compound, space group, case, functional, remark, ionization potential [eV]
W₄Ba₁₁O₂₃(100) surface, No. 1, -, ML-DFT-r2SCAN, -, 4.06
C₂₄H₂₀Sn₂N₈S₁₆(001) surface, No. 2, -, ML-r2SCAN+rVV10, -, 5.37
BaCoO2, Pnma, (102) surface, ML-DFT-r2SCAN, -, 2.65
Nb₂Te₃O₁₁(010) surface, No. 18, -, ML-DFT-r2SCAN, -, 7.45
NaGaSn2N4, I-42m, (102) surface, ML-DFT-r2SCAN, -, 4.73
Bi₈Co₃InK₁₂(001) surface, No. 2, -, ML-r2SCAN+rVV10, -, 2.46
Be₂LaLiF₈(001) surface, No. 4, -, ML-DFT-r2SCAN, -, 9.68
CaCu₂GeTe₄(001) surface, No. 121, -, ML-DFT-r2SCAN, -, 5.12
Tl2RaS2, R-3m, (0001) surface, ML-r2SCAN+rVV10, -, 4.52
selenium tetrafluoride (SeF₄), No. 43, (110)-oriented surface, ML-r2SCAN+rVV10, -, 9.09
FeMnInO₄(112) surface, No. 91, -, ML-DFT-r2SCAN, -, 4.84
PdSnGa₄Cs₂Se₁₀(010) surface, No. 1, -, ML-DFT-r2SCAN, -, 4.93
BeHg₄Se₅(103) surface, No. 82, -, ML-r2SCAN+rVV10, -, 5.55
V₅MgO₁₀(101̄) surface, No. 2, -, ML-r2SCAN+U+rVV10, -, 5.04
Mg₃Li₂Br₈(100) surface, No. 12, -, ML-r2SCAN+rVV10, -, 7.57
Pu₄ZrSr₅O₁₅(011̄2) surface, No. 166, -, ML-r2SCAN+rVV10, -, 3.50
PbSiC2, R3m, (11-20) surface, ML-DFT-r2SCAN, -, 4.76
Ta₂BaRb₂O₇(001) surface, No. 139, -, ML-DFT (LDA), -, 3.76
TbNaI₄(0001) surface, No. 148, -, ML-DFT-r2SCAN, 4f levels left out, 6.96
Si(CN2)2, P-4n2, (101) surface, ML-DFT-r2SCAN, -, 6.26
MgTlAlO4, Cmcm, (112) surface, ML-DFT-r2SCAN, -, 6.47
C8H7CuIN3, P-1, (111) surface, ML-r2SCAN+rVV10, -, 4.61
SnLu₂S₄(110) surface, No. 227, -, ML-r2SCAN+rVV10, -, 4.95
AlInV₂O₈(112̄) surface, No. 12, -, ML-DFT-r2SCAN, -, 7.91